* double-layer TaFe2Te3: ML-r2SCAN+rVV10 (remark: this method failed a lab check) work of separation 0.340 J/m²
* double-layer LuCSe: ML-r2SCAN+rVV10 (remark: this method failed a lab check) work of separation 0.344 J/m²
* double-layer MnSb2Te4: ML-r2SCAN+rVV10 (remark: this method failed a lab check) work of separation 0.314 J/m²
* double-layer RaBr(OH): ML-r2SCAN+rVV10 (remark: this method failed a lab check) work of separation 0.377 J/m²
* bilayer CoCl2: ML-r2SCAN+rVV10 (remark: this method failed a lab check) work of separation 0.207 J/m²
* double-layer V2AgS4: ML-r2SCAN+rVV10 (remark: this method failed a lab check) work of separation 0.438 J/m²
* double-layer NaZr2O4(OH): ML-r2SCAN+rVV10 (remark: this method failed a lab check) work of separation 0.487 J/m²
* bilayer SbBr3: ML-r2SCAN+rVV10 (remark: this method failed a lab check) work of separation 0.188 J/m²
* double-layer CuTeBr: ML-r2SCAN+rVV10 (remark: this method failed a lab check) work of separation 0.318 J/m²
* bilayer SrAs2O4: ML-r2SCAN+rVV10 (remark: this method failed a lab check) work of separation 0.298 J/m²
* double-layer CdMgP2Se6: ML-r2SCAN+rVV10 (remark: this method failed a lab check) work of separation 0.241 J/m²
* double-layer NbRuSe4: ML-r2SCAN+rVV10 (remark: this method failed a lab check) work of separation 0.371 J/m²
* double-layer MgTl2Se4: ML-r2SCAN+rVV10 (remark: this method failed a lab check) work of separation 0.275 J/m²
* bilayer Al3Se4: ML-r2SCAN+rVV10 (remark: this method failed a lab check) work of separation 0.266 J/m²
* double-layer VSiTe3: ML-r2SCAN+rVV10 (remark: this method failed a lab check) work of separation 0.290 J/m²
* double-layer NiSeO3: ML-r2SCAN+rVV10 (remark: this method failed a lab check) work of separation 0.344 J/m²
* double-layer Sb2BS2: ML-r2SCAN+rVV10 (remark: this method failed a lab check) work of separation 0.319 J/m²
* double-layer NaSnPO3F(OH): ML-r2SCAN+rVV10 (remark: this method failed a lab check) work of separation 0.565 J/m²
* double-layer SiSb2Te4: ML-r2SCAN+rVV10 (remark: this method failed a lab check) work of separation 0.329 J/m²
* double-layer VS2F2: ML-r2SCAN+rVV10 (remark: this method failed a lab check) work of separation 0.265 J/m²
* double-layer ScOBr: ML-r2SCAN+rVV10 (remark: this method failed a lab check) work of separation 0.213 J/m²
* bilayer NbS2I2: ML-r2SCAN+rVV10 (remark: this method failed a lab check) work of separation 0.225 J/m²
* bilayer Sb4Te3Se3: ML-r2SCAN+rVV10 (remark: this method failed a lab check) work of separation 0.310 J/m²
* bilayer Hg(OH)2: ML-r2SCAN+rVV10 (remark: this method failed a lab check) work of separation 0.545 J/m²